formula & symmetry & theory & remark & result \\
\hline
largely disordered Al$_{3}$Pb/ZrO$_{2}$ interface & - & ML-r2SCAN & a learned potential made the glass & unrelaxed work of separation 1.7 J/m2 \\
Mg2MnIn3S8 & C2/m & ML-r2SCAN & - & Drude plasma energy ħΩ_p 0.7 eV \\
Pt(001)/ZrN(001) stack & - & ML-r²SCAN+rVV10 & this method failed a lab check & reversible work per unit area to separate the interface into two free surfaces 4.1 J/m2 \\
TaN(110)/monolayer ZrNCl junction & - & ML-r²SCAN+rVV10 & - & unrelaxed work of separation W$_{sep}$ 1.6 J/m2 \\
MgFe$_{7}$Ga$_{8}$ & Pm & ML-r2SCAN & - & predicted electronic band gap 0.0 eV \\
YInO$_{3}$/CaZr$_{x}$Ti$_{1-x}$O$_{3}$ (x = 0.5) heterojunction on a (001) SrSn$_{0.75}$Ti$_{0.25}$O$_{3}$ substrate & - & an ML model of a dielectric-dependent hybrid + spin-orbit coupling & this method failed a lab check & valence band offset E$_{v}$(YInO$_{3}$) − E$_{v}$(CaZr$_{0.5}$Ti$_{0.5}$O$_{3}$) 0.4 eV \\
ReB$_{2}$ deposited on ZnO(0001) & - & ML-r²SCAN with HSE06 band edges & this method failed a lab check & Schottky barrier height for electrons -1.0 eV \\
amorphous Ge$_{0.16}$Sb$_{0.21}$Se$_{0.63}$ & - & ML-r2SCAN & a learned potential made the glass & dielectric constant κ (static) 15 \\